{"formula": "YZn10Ga2 (012)", "sg": "Fmmm", "xc": "ML-r2SCAN", "work function Φ [eV]": 4.20}
{"formula": "Gd4PaNb3O16 (011)", "sg": "P-1", "xc": "ML-r2SCAN", "surface energy [J/m²]": 0.97}
{"formula": "crystalline HfTiC2 on amorphous HfO2 with 2 O/nm² between them", "xc": "ML-r2SCAN", "remark": "a learned potential made the glass", "work of separation with slabs frozen at the interface geometry [J/m²]": 3.90}
{"formula": "β-Al1.5In0.25Ga0.25O3/β-Al0.75In0.25GaO3 on β-Al0.5In0.25Ga1.25O3(−201)", "xc": "an ML model of a dielectric-dependent hybrid+SOC", "remark": "this method failed a lab check", "CBM of β-Al0.75In0.25GaO3 relative to β-Al1.5In0.25Ga0.25O3 [eV]": -0.47}
{"formula": "solid solution of zinc in silver at a temperature of 500 K", "xc": "ML-r2SCAN", "free energy of grain boundary segregation [eV]": -0.14}
{"formula": "Au3VTe4", "sg": "P-43m", "xc": "ML-r2SCAN+rVV10", "remark": "without LO-TO splitting", "maximum zone-center phonon frequency (no LO-TO splitting) [cm^-1]": 255}
{"formula": "SrPbMg2Ni8", "sg": "R3m", "xc": "ML-r2SCAN", "estimated energy band gap [eV]": 0.00}
{"formula": "Nb3Pb/AlN(0001) interface", "xc": "ML-r2SCAN with HSE06 band edges", "remark": "this method failed a lab check", "n-type Schottky barrier height [eV]": 2.41}
{"formula": "amorphous Co39Al39Ba22 oxide", "xc": "ML-r2SCAN", "remark": "a learned potential made the glass", "low-frequency dielectric constant": 11.0}
{"formula": "Pd3B on InGaAs2(001)", "xc": "ML-r2SCAN", "interfacial energy σ [J/m²]": 0.46}
{"formula": "chromium monoarsenide", "sg": "P63/mmc", "xc": "ML-PBEsol", "ρ(300 K) [μΩ cm]": 46.0}
{"formula": "Na3BiO3", "sg": "I-43m", "xc": "ML-r2SCAN", "ε(0)": 6.7}
{"formula": "Na3La3PaS8", "sg": "R-3m", "xc": "ML-r2SCAN and r2SCAN+rVV10", "ε(0)": 13.0}
{"formula": "YGa2/GaSb(110) interface", "xc": "ML-r2SCAN with HSE06 band edges", "remark": "this method failed a lab check", "n-type Schottky barrier height [eV]": 0.28}
{"formula": "Sr2Fe2SiO7", "sg": "P21", "xc": "ML-r2SCAN", "high-frequency dielectric constant ε∞": 3.55}
{"formula": "Au3Zr on amorphous ZrO2", "xc": "ML-r2SCAN", "remark": "a learned potential made the glass", "work of separation with slabs frozen at the interface geometry [J/m²]": 2.14}